Task: estimate the ML-r2SCAN result for the (001) surface of Ga2Ge2S7 (P21/c).
Answer: position of filled surface states above the valence band edge 0.286 eV